Values estimated by a neural network for known or invented materials (not first-principles results)

ML-r2SCAN run on monoclinic O₃TeS₂ [Cc] finished: shear modulus = 13.6 GPa
ML-r2SCAN run on monoclinic VW₃O₁₁F [Pc] finished: estimated band gap = 1.99 eV
ML-HSE06 + spin-orbit coupling run on AlAs/GaAsP (68.75% P) on AlAs₀.₁₂₅P₀.₈₇₅(110) (remark: this method failed a lab check) finished: electron barrier from the first layer into the second = 0.58 eV
ML-r2SCAN run on monoclinic LiSm₂RuO₆ [P2₁/c], (011) facet, from the bulk band edges (remark: 4f levels left out) finished: ionization potential = 4.44 eV
ML-HSE06 + spin-orbit coupling run on InGaAs (25% In)/In₀.₁₈₇₅Al₀.₀₆₂₅Ga₀.₇₅As₀.₅Sb₀.₅ on In₀.₆₈₇₅Ga₀.₃₁₂₅P(001) (remark: this method failed a lab check) finished: hole barrier from the first layer into the second = -0.56 eV
ML-HSE06 run on orthorhombic Rb₂ZnH₄ [Pnma], Li substituting for Zn (LiZn) (remark: further charges may be stable) finished: transition level above valence band (0/-1) = 1.51 eV
ML-r2SCAN+rVV10 with HSE06 band edges run on film of tetragonal NbP(001) on tetragonal Ag₂BaGeS₄(001) (remark: this method failed a lab check) finished: electron barrier = 0.79 eV
ML-r2SCAN run on tetragonal CaPtIn₆ [P4/mmm] finished: estimated band gap = 0.00 eV
ML-r2SCAN+rVV10 run on triclinic C₂H₆N₂S [P1̄] finished: hole mass = 4.4 m_e
ML-r2SCAN+rVV10 run on trigonal NaLiGeF₆ [P312] finished: formation energy = -2.99 eV per atom
ML-r2SCAN run on rhombohedral Ag₄SnGeO₆ [R3̄m], (0001) facet, from the bulk band edges finished: ionization potential = 4.64 eV
ML-r2SCAN+U run on monoclinic Ba₂SnO₃ [P2₁/m] finished: bulk modulus = 50.3 GPa